Estimated by a model fitted to DFT

C2/m MnPS3(001) on P2/c InNbO4(110); surrogate r²SCAN+rVV10; work per unit area to separate the interface into two free surfaces 0.3 J/m²
Pm-3m Ba3SnO(100) on Immm Li2PdO2(001); surrogate r²SCAN+rVV10 (remark: this method failed a lab check: work of separation); work per unit area to separate the interface into two free surfaces 1.4 J/m²
film of P6<sub>3</sub>/mmc magnesium(10-11) on I-42d silver aluminum telluride (110); surrogate r²SCAN+rVV10 (remark: this method failed a lab check: work of separation); work per unit area to separate the interface into two free surfaces 0.9 J/m²
interface between lead(111) and W-terminated tungsten carbide (0001) (tungsten carbide structure); surrogate r²SCAN+rVV10 (remark: this method has passed no lab check, and failed one on pairs that react); reversible work per unit area to separate the interface into two free surfaces 2.6 J/m²
film of Pm-3m VTc(100) on Cmcm Zr<sub>3</sub>AlN(021); surrogate r²SCAN+rVV10; work per unit area to separate the interface into two free surfaces 5.2 J/m²
P63/mmc Zr(0001) on P-3m1 SrMg2As2(0001); surrogate r²SCAN+rVV10 (remark: this method failed a lab check: work of separation); work per unit area to separate the interface into two free surfaces 1.6 J/m²
Fm-3m Li2O(111) on Pnma SrZnO2(001); surrogate r²SCAN+rVV10; work per unit area to separate the interface into two free surfaces 1 J/m²
film of Fm-3m PtIn<sub>2</sub>(111) on Im-3m tungsten(111); surrogate r²SCAN+rVV10; work per unit area to separate the interface into two free surfaces 3.9 J/m²